Compound & Theory & Remark & Unrelaxed work of separation [J m-2] \\
\hline
amorphous ZrO$_{2}$ with a TiCd overlayer, interfacial oxygen 2 nm⁻² & ML-DFT-r2SCAN & a learned potential made the glass & 3.29 \\
amorphous HfO$_{2}$ with a Ca$_{3}$Mo overlayer & ML-DFT-r2SCAN & a learned potential made the glass & 2.93 \\
amorphous ZrO$_{2}$ with a Ga$_{3}$Zr overlayer & ML-DFT-r2SCAN & a learned potential made the glass & 1.28 \\
Ba3Ti on amorphous Al2O3 & ML-DFT-r2SCAN & a learned potential made the glass & 2.59 \\
amorphous ZrO$_{2}$ with a crystalline VRe overlayer & ML-DFT-r2SCAN & a learned potential made the glass & 3.32 \\
amorphous HfSiO$_{4}$ with an AlZr overlayer, interfacial oxygen 7 nm⁻² & ML-DFT-r2SCAN & a learned potential made the glass & 1.89 \\
amorphous ZrO$_{2}$ with a crystalline Nb$_{3}$TiC$_{4}$ overlayer, interfacial oxygen 7 nm⁻² & ML-DFT-r2SCAN & a learned potential made the glass & 3.11 \\
amorphous SiO$_{2}$ with a largely disordered CuNb overlayer & ML-DFT-r2SCAN & a learned potential made the glass & 1.93 \\
amorphous HfO$_{2}$ with a Sc$_{3}$Ru overlayer & ML-DFT-r2SCAN & a learned potential made the glass & 3.73 \\
amorphous ZrO$_{2}$ with a Fe$_{3}$Cr overlayer, interfacial oxygen 7 nm⁻² & ML-DFT-r2SCAN & a learned potential made the glass & 2.67 \\
amorphous HfO$_{2}$ with a MgZn overlayer, interfacial oxygen 4.5 nm⁻² & ML-DFT-r2SCAN & a learned potential made the glass & 3.51 \\
amorphous Al$_{2}$O$_{3}$ with a crystalline Mo$_{3}$NiN$_{4}$ overlayer, interfacial oxygen 4.5 nm⁻² & ML-DFT-r2SCAN & a learned potential made the glass & 2.84 \\
amorphous Al$_{2}$O$_{3}$ with a largely disordered NiPb overlayer & ML-DFT-r2SCAN & a learned potential made the glass & 0.30 \\
amorphous ZrO$_{2}$ with a Ni$_{3}$Ru overlayer & ML-DFT-r2SCAN & a learned potential made the glass & 1.98 \\
amorphous SiO$_{2}$ with a MgTa overlayer & ML-DFT-r2SCAN & a learned potential made the glass & 1.28 \\
crystalline Os3Zn on amorphous HfSiO4 & ML-DFT-r2SCAN & a learned potential made the glass & 0.91 \\